Compound, Symmetry, System, Method, Result
ZrRh2 (001) surface, "Pnma, #62", -, an ML model of the study of adsorption in HSE06+D4 (starting from r²SCAN's structures), adsorption energy of S by HSE06+D4 -2.73 eV
La6Mg23C (110) surface, "Fm-3m, #225", -, ML-r²SCAN, adsorption energy of Cl by r2SCAN -2.90 eV
Ca8Ga3 (001) surface, "P-1, #2", -, ML-RPBE, adsorption energy of H by RPBE -0.68 eV
Be2Ge2AsN3 (230) surface, "Pc, #7", -, ML-r²SCAN, adsorption energy of H by r2SCAN -0.92 eV
NdZr3Ga4Co10 (102) surface, "Pmmm, #47", -, ML-RPBE, adsorption energy of H by RPBE -0.82 eV
La2PdSn6 (100) surface, "Amm2, #38", -, "ML-BEEF-vdW, on RPBE's structures", adsorption energy of O by BEEF-vdW -1.37 eV
Sr3Mn2CoNi7 (001) surface, "P4mm, #99", -, ML-RPBE, adsorption energy of O by RPBE -1.25 eV
W5Mo3 (100) surface, "P4/mmm, #123", -, an ML model of the study of adsorption in HSE06 (starting from r²SCAN's structures), adsorption energy of S by HSE06 -3.17 eV
CdNi2InN (0001) surface, "P-3m1, #164", -, an ML model of the study of adsorption in HSE06 (starting from r²SCAN's structures), adsorption energy of H by HSE06 -0.35 eV
K4AuS, R-3m, (0001) surface, ML-RPBE, adsorption energy of C by RPBE 4.46 eV
Ga16Ni21Rh3 (0001) surface, "R-3m, #166", -, ML-RPBE, adsorption energy of H by RPBE -0.25 eV
PaNiB3 (131) surface, "Cmcm, #63", -, ML-RPBE, adsorption energy of O by RPBE -1.85 eV